amorphous Ge95Y5 oxide by an ML model of a learned potential -> volumetric mass density 3.25 g/cm³
melt-quenched amorphous Si0.65Y0.21Ti0.1Ta0.04O1.02N0.6 by an ML model of a learned potential -> volumetric mass density 3.63 g/cm³
melt-quenched amorphous Al0.59Si0.41O1.1N0.41 by an ML model of a learned potential -> volumetric mass density 2.80 g/cm³
melt-quenched amorphous Si0.65Al0.35O0.91N0.61 by an ML model of a learned potential -> volumetric mass density 2.76 g/cm³
melt-quenched amorphous SiO2-TiO2 (molar ratio 71:29) by an ML model of a learned potential -> volumetric mass density 2.52 g/cm³
amorphous As33Se53Ga14 by an ML model of a learned potential -> volumetric mass density 4.45 g/cm³
melt-quenched amorphous Al2O3–SiO2–Y2O3 (47.7 mol% Al2O3, 43.8 mol% SiO2, 8.6 mol% Y2O3) by an ML model of a learned potential -> volumetric mass density 2.99 g/cm³
melt-quenched amorphous Si0.77Mg0.23O1.24N0.35 by an ML model of a learned potential -> volumetric mass density 2.57 g/cm³
melt-quenched amorphous Si0.42Y0.34Sr0.24O1.47N0.08 by an ML model of a learned potential -> volumetric mass density 3.98 g/cm³
melt-quenched amorphous La2O3–SiO2–Al2O3–Sc2O3 (39.4 mol% La2O3, 42.5 mol% SiO2, 10.2 mol% Al2O3, 7.9 mol% Sc2O3) by an ML model of a learned potential -> volumetric mass density 4.80 g/cm³
melt-quenched amorphous SiO2–Ta2O5 (84.4 mol% SiO2, 15.6 mol% Ta2O5) by an ML model of a learned potential -> volumetric mass density 3.50 g/cm³
melt-quenched amorphous Te48Ge17Si16Ga12Se7 by an ML model of a learned potential -> volumetric mass density 4.70 g/cm³
melt-quenched amorphous Al0.57Si0.37Ti0.06O1.01N0.47 by an ML model of a learned potential -> volumetric mass density 2.87 g/cm³
melt-quenched amorphous Te91Ge6Sb3 by an ML model of a learned potential -> volumetric mass density 5.78 g/cm³
melt-quenched amorphous Se47As39Sb14 by an ML model of a learned potential -> volumetric mass density 4.59 g/cm³
melt-quenched amorphous SiO2–Al2O3–Y2O3–TiO2 (60.1 mol% SiO2, 20.3 mol% Al2O3, 10.5 mol% Y2O3, 9.2 mol% TiO2) by an ML model of a learned potential -> volumetric mass density 2.94 g/cm³
amorphous Mg43Pt36Si21 oxynitride with 34% N by an ML model of a learned potential -> volumetric mass density 4.50 g/cm³
amorphous Ti76Si24 oxide by an ML model of a learned potential -> volumetric mass density 3.67 g/cm³
amorphous Si51Sc37Sr12 oxynitride with 9% N by an ML model of a learned potential -> volumetric mass density 3.18 g/cm³
melt-quenched amorphous Se68Ge17Si15 by an ML model of a learned potential -> volumetric mass density 3.46 g/cm³
melt-quenched amorphous SiO2–MgO–Ta2O5 (69.4 mol% SiO2, 26.9 mol% MgO, 3.6 mol% Ta2O5) by an ML model of a learned potential -> volumetric mass density 2.80 g/cm³
amorphous Sb35Te52S13 by an ML model of a learned potential -> volumetric mass density 5.71 g/cm³
melt-quenched amorphous SrO–Ga2O3 (72.6 mol% SrO, 27.4 mol% Ga2O3) by an ML model of a learned potential -> volumetric mass density 4.32 g/cm³
amorphous La53Ti31Ge16 oxide by an ML model of a learned potential -> volumetric mass density 5.32 g/cm³